Surrogate-model predictions

BaMoO3(100)/niobium gallium carbide (0001) stack by estimated r2SCAN+rVV10 → work of separation 3.7 J/m2
platinum(001) on top of dimolybdenum boride (101) by estimated r2SCAN+rVV10 (remark: this method has passed no lab check, and failed one on pairs that react) → work of separation 5.44 J/m2
Fm-3m Na2O(110) on Pnnm InS(010) by estimated r2SCAN+rVV10 → work of separation 1.06 J/m2
SrMg(110)/chromium aluminum carbide (10-10) stack by estimated r2SCAN+rVV10 → work of separation 1.52 J/m2
SRO(010)/gold(III) oxide (010) stack by estimated r2SCAN+rVV10 (remark: this method failed a lab check: work of separation) → work of separation 1.88 J/m2
R-3m Pt2Te3(0001) on I-42m Ag2BaGeS4(100) by estimated r2SCAN+rVV10 (remark: this method failed a lab check: work of separation) → work of separation 0.31 J/m2
calcium zirconate (010)/magnesium orthogermanate (110) stack by estimated r2SCAN+rVV10 → work of separation 1.38 J/m2
HoRh(100)/rubidium bromide (110) stack by estimated r2SCAN+rVV10 (remark: this method failed a lab check: work of separation) → work of separation 0.58 J/m2